Estimated by a model fitted to DFT

Task: estimate the ML-predicted hybrid DFT (HSE06) result for interstitial Ta diffusion in TiO2 in P4_2/mnm (rutile, +3 charge state).
Answer: migration barrier 1.88 eV

Task: estimate the ML-estimated hybrid DFT (HSE06) result for F on Ge's site next to interstitial H in diamond-cubic Ge in Fd-3m.
Answer: binding energy (positive if they attract) (Fermi level at the conduction band's bottom) 1.86 eV

Q: What does ML-estimated hybrid DFT (HSE06) give for Mo on B's site next to interstitial Na in cubic BAs in F-43m (remark: shallow levels aren't counted)?
A: The transition level above valence band (+1/0) is 1.63 eV.

Q: What does ML-hybrid DFT (HSE06) give for interstitial Zr diffusion in YF3 in Pnma (orthorhombic, +4 charge state)?
A: The migration barrier is 2.34 eV.

Task: estimate the ML-estimated hybrid DFT (HSE06) result for Cd on La's site next to Mg on Al's site in rhombohedral LaAlO3 in R-3c.
Answer: binding energy (positive if they attract) (Cd_La(+1) + Mg_Al(+1) → Cd_La–Mg_Al(+2)) 0.62 eV

Task: estimate the ML-estimated hybrid DFT (HSE06) result for Be on Hf's site next to In on Hf's site in monoclinic HfO2 in P21/c.
Answer: binding energy (positive if they attract) (between neutral defects) 1.25 eV

Task: estimate the ML-estimated hybrid DFT (HSE06) result for a Nb–vacancy defect pair (Nb_Si–V_O) in sinoite (Si2N2O).
Answer: binding energy (positive if they attract) (Fermi level at mid-gap) 1.32 eV

Q: What does ML-predicted hybrid DFT (HSE06) give for Ga on Si's site next to Re on Si's site in α-quartz SiO2 in P3221?
A: The binding energy (positive if they attract) (between neutral defects) is 4.08 eV.

Q: What does surrogate hybrid DFT (HSE06) give for a Cd–Mn defect pair (Cd_Te–Mn_Cd) in zinc-blende CdTe?
A: The binding energy (positive if they attract) (Cd_Te(+1) + Mn_Cd(0) → Cd_Te–Mn_Cd(+1)) is 1.15 eV.

Task: estimate the ML-predicted DFT (r2SCAN) result for interstitial Cu diffusion in BN in P6_3/mmc (hexagonal, +2 charge state).
Answer: migration barrier 0.28 eV

Task: estimate the ML-DFT (r2SCAN) result for interstitial Ge diffusion in GaSb in F-43m (zinc-blende, +2 charge state).
Answer: migration barrier 1.11 eV

Task: estimate the ML-predicted hybrid DFT (HSE06) result for an Al–Mg defect pair (Al_Mg–Mg_i) in B1 MgO (remark: shallow levels aren't counted).
Answer: transition level below conduction band (+1/0) 0.11 eV

Task: estimate the ML-hybrid DFT (HSE06) result for an Y–O defect pair (Y_In–O_i) in bixbyite In2O3.
Answer: binding energy (positive if they attract) (Y_In(0) + O_i(+1) → Y_In–O_i(+1)) 0.42 eV

Q: What does ML-predicted hybrid DFT (HSE06) give for interstitial Zr diffusion in ZnSe in F-43m (zinc-blende, neutral)?
A: The migration barrier is 1.29 eV.

Q: What does ML-DFT (r2SCAN) give for C migration by the interstitial mechanism in Si3N4 in P63/m (β-phase, charge +2)?
A: The migration barrier is 0.97 eV.

Task: estimate the estimated hybrid DFT (HSE06) result for B on Hf's site next to La on Hf's site in HfZrO4 in Pc (an ordered alloy) (remark: shallow levels aren't counted).
Answer: transition level above valence band (+1/0) 0.7 eV

Q: What does ML-hybrid DFT (HSE06) give for a Be–F defect pair (Be_Al–F_O) in θ-Al2O3 in C2/m (remark: shallow levels aren't counted)?
A: The transition level above valence band (+1/0) is 0.25 eV.

Task: estimate the ML-predicted hybrid DFT (HSE06) result for a Li–Ni defect pair (Li_i–Ni_i) in zinc-blende ZnS in F-43m (remark: shallow levels aren't counted).
Answer: transition level above valence band (+2/+1) 0.91 eV

Q: What does ML-predicted hybrid DFT (HSE06) give for an As–Ni defect pair (As_O–Ni_i) in beta-Ga2O3 (remark: shallow levels aren't counted)?
A: The transition level above valence band (+1/0) is 2.94 eV.

Task: estimate the ML-DFT (r2SCAN) result for vacancy-assisted diffusion of substitutional W on C sites in SiC in F-43m (3C, +2 charge state).
Answer: migration barrier 5.54 eV

Q: What does ML-hybrid DFT (HSE06) give for a B–Se defect pair (B_Ge–Se_O) in α-quartz GeO2?
A: The binding energy (positive if they attract) (B_Ge(-1) + Se_O(0) → B_Ge–Se_O(-1)) is 0.66 eV.

Q: What does surrogate DFT (r2SCAN) give for interstitial B diffusion in ZnTe in F-43m (zinc-blende, neutral)?
A: The migration barrier is 0.67 eV.

Q: What does ML-predicted hybrid DFT (HSE06) give for an As–Li defect pair (As_C–Li_i) in C in Fd-3m?
A: The binding energy (positive if they attract) (As_C(+1) + Li_i(0) → As_C–Li_i(+1)) is 1.02 eV.

Task: estimate the ML-hybrid DFT (HSE06) result for Si on Ga's site next to a vacancy of Ga in wurtzite GaN in P63mc (remark: shallow levels aren't counted).
Answer: transition level above valence band (-1/-2) 1.88 eV

Q: What does ML-predicted DFT (r2SCAN) give for interstitial Fe diffusion in SnO2 in P4_2/mnm (rutile, neutral)?
A: The migration barrier is 0.4 eV.

Task: estimate the ML-predicted hybrid DFT (HSE06) result for Mg on Zr's site next to Sn on Si's site in ZrSiO4 in I41/amd (remark: shallow levels aren't counted).
Answer: transition level above valence band (+1/0) 0.5 eV

Q: What does ML-estimated hybrid DFT (HSE06) give for a C–Zn defect pair (C_N–Zn_Al) in wurtzite AlN in P6_3mc?
A: The binding energy (positive if they attract) (C_N(-1) + Zn_Al(-1) → C_N–Zn_Al(-2)) is -0.71 eV.

Task: estimate the ML-estimated hybrid DFT (HSE06) result for an In–Li defect pair (In_Zr–Li_Zr) in monoclinic ZrO2 in P2_1/c.
Answer: binding energy (positive if they attract) (In_Zr(-1) + Li_Zr(0) → In_Zr–Li_Zr(-1)) 0.58 eV

Q: What does ML-predicted hybrid DFT (HSE06) give for a Cd–Na defect pair (Cd_Be–Na_Be) in wurtzite BeO in P6_3mc?
A: The binding energy (positive if they attract) (Cd_Be(+1) + Na_Be(+1) → Cd_Be–Na_Be(+2)) is 0.14 eV.

Task: estimate the estimated DFT (r2SCAN) result for interstitial B diffusion in Nb in Im-3m (bcc).
Answer: migration barrier 0.98 eV

Task: estimate the ML-predicted hybrid DFT (HSE06) result for a H–O defect pair (H_i–O_i) in cubic CaF2 (remark: shallow levels aren't counted).
Answer: transition level above valence band (-1/-3) 7.64 eV

Task: estimate the surrogate hybrid DFT (HSE06) result for Cd on Si's site next to interstitial H in HfSiO4 in I41/amd (remark: shallow levels aren't counted).
Answer: transition level above valence band (0/-1) 1.4 eV